Approximate values from a learned model.

At the ML-r²SCAN on a learned potential's paths level, interstitial Rh (Rh_i) diffusion in orthorhombic BRh2 in #58 (path: the easiest) shows a migration energy of 0.6 eV.
According to ML-r²SCAN on a learned potential's paths, Pb migration by the interstitial mechanism in PbSnO3 in P4mm (charge: 2, path: the easiest) has a migration energy of 0.2 eV.
According to ML-r²SCAN on a learned potential's paths, Ag diffusion via vacancies in rhombohedral AgGaTe2 in #166 (path: the easiest) has a migration energy of 0.3 eV.
At the ML-r²SCAN+U on a learned potential's paths level, interstitial O (O_i) diffusion in monoclinic ordered K1.2Na0.8CoSiO4 in #7 (path: the easiest) shows a migration energy of 0.9 eV.
According to ML-r²SCAN on a learned potential's paths, Ba diffusion via vacancies in hexagonal BaGaIn in #194 (path: the easiest) has a migration energy of 1.3 eV.
According to ML-r²SCAN on a learned potential's paths, Sn diffusion via vacancies in orthorhombic CO3Sn in #62 (ion charge: 3, path: the easiest) has a migration energy of 1.1 eV.
According to ML-r²SCAN on a learned potential's paths, interstitial Na (Na_i) diffusion in rhombohedral NaS4Zr2 in #166 (path: the easiest) has a migration energy of 0.4 eV.
According to ML-r²SCAN on a learned potential's paths, C migration by the vacancy mechanism in TaNbC2 in R-3m (path: the easiest) has a migration energy of 3.2 eV.
At the ML-r²SCAN on a learned potential's paths level, O diffusion via vacancies in monoclinic O3Se2Te2 in #13 (ion charge: -2, path: the easiest) shows a migration energy of 0.6 eV.
At the ML-r²SCAN on a learned potential's paths level, C migration by the vacancy mechanism in Nd(HCO2)3 in P-1 (charge: 2, path: the easiest) shows a migration energy of 1.4 eV.
At the ML-r²SCAN on a learned potential's paths level, O diffusion via vacancies in cubic Al2MgO4 in #227 (ion charge: -2, path: the easiest) shows a migration energy of 1.1 eV.
According to ML-r²SCAN on a learned potential's paths, S diffusion via vacancies in triclinic BeMg3S4 in #2 (ion charge: -2, path: the easiest) has a migration energy of 1.3 eV.
At the ML-HSE06 on a learned potential's paths level, O diffusion via vacancies in monoclinic Mg2O4S2 in #13 (ion charge: 2, path: the easiest) shows a migration energy of 0.9 eV.
At the ML-HSE06 on a learned potential's paths level, interstitial Ca (Ca_i) diffusion in orthorhombic Ca2KN4Re in #31 (ion charge: 3, path: the easiest) shows a migration energy of 0.6 eV.
At the ML-HSE06 on a learned potential's paths level, H migration by the vacancy mechanism in C7H9BrClNO4 in R3m (charge: 2, path: the easiest) shows a migration energy of 0.6 eV.
According to ML-r²SCAN on a learned potential's paths, O diffusion via vacancies in cubic Hf7O16Y in #225 (path: the easiest) has a migration energy of 0.9 eV.